Estimated by a model fitted to DFT

* WS2 (P63/mmc), Be migration by the interstitial mechanism, bulk 2H, charge +2: ML-estimated DFT-r2SCAN migration barrier 0.62 eV
* wurtzite AlN, pair made of arsenic on the nitrogen site and tin on the aluminum site: ML-predicted DFT-HSE06 binding energy (positive if they attract) (Fermi level at the valence band's top) -1.23 eV
* monoclinic HfO2 (P21/c), Ti on Hf's site next to W on Hf's site: ML-predicted DFT-HSE06 binding energy (positive if they attract) (between neutral defects) 0.12 eV
* β-Ga2O3 (C2/m), Mo on Ga's site next to Sc on Ga's site: ML-predicted DFT-HSE06 binding energy (positive if they attract) (Mo_Ga(+2) + Sc_Ga(0) → Mo_Ga–Sc_Ga(+2)) 0.02 eV
* 4H-CSi, pair made of a hydrogen interstitial defect and a lithium interstitial defect: ML-predicted DFT-HSE06 binding energy (positive if they attract) (between neutral defects) 3.14 eV
* diamond cubic Si (Fd-3m), Pt on Si's site next to interstitial Co: surrogate DFT-HSE06 (remark: shallow levels aren't counted) transition level above valence band (+1/0) 0.48 eV
* zinc-blende InP (F-43m), As on In's site next to interstitial K: ML-DFT-HSE06 (remark: shallow levels aren't counted) transition level above valence band (+3/+2) 0.22 eV
* CdTe (F-43m), Cr migration by the interstitial mechanism, zinc-blende, charge +1: estimated DFT-HSE06 migration barrier 0.5 eV
* wurtzite GaN, pair made of a lithium interstitial defect and an oxygen interstitial defect: ML-predicted DFT-HSE06 (remark: shallow levels aren't counted) transition level above valence band (+1/-1) 2.14 eV
* β-N4Si3, pair made of aluminum on the silicon site and bromine on the nitrogen site: surrogate DFT-HSE06 (remark: shallow levels aren't counted) transition level above valence band (-1/-3) 5.77 eV
* zinc-blende AsGa (F-43m), Mn_{i} diffusion, charge state +3: ML-predicted DFT-HSE06 migration barrier 0.89 eV
* sapphire (Al2O3), pair made of carbon on the oxygen site and a vacancy on the aluminum sublattice: ML-DFT-HSE06 binding energy (positive if they attract) (C_O(+2) + v_Al(-3) → C_O–v_Al(-1)) 4.04 eV
* BN (F-43m), pair made of carbon on the nitrogen site and iron on the boron site: surrogate DFT-HSE06 binding energy (positive if they attract) (between neutral defects) 1.55 eV
* ordered Hf0.5Zr0.5O2 (Pc), pair made of strontium on the zirconium site and a hydrogen interstitial defect, an ordered alloy: surrogate DFT-HSE06 binding energy (positive if they attract) (between neutral defects) 4.23 eV
* monoclinic O2Zr, pair made of an iron interstitial defect and interstitial oxygen: surrogate DFT-HSE06 (remark: shallow levels aren't counted) transition level above valence band (0/-1) 2.95 eV
* zinc-blende GaP (F-43m), diffusion of gallium-site zirconium via gallium vacancies, charge state -2: estimated DFT-HSE06 migration barrier 2.21 eV
* HfSiO4 (I41/amd), B on Hf's site next to Ta on Si's site: surrogate DFT-HSE06 (remark: shallow levels aren't counted) transition level below conduction band (-3/-4) 0.3 eV
* zinc-blende TeZn (F-43m), diffusion of zinc-site tungsten via zinc vacancies, charge state +2: ML-DFT-r2SCAN migration barrier 1.84 eV
* ZnO (P63mc), Co migration by the interstitial mechanism, wurtzite, charge +3: surrogate DFT-r2SCAN migration barrier 1.1 eV